Learned estimates of DFT results for real and hypothetical materials (not simulated directly)

We ran ML-r²SCAN+U on K₄Pu₃Mg₂W₃O₂₀ (space group Im3̄m, cubic) and found that its bulk modulus B_0 is 146 GPa.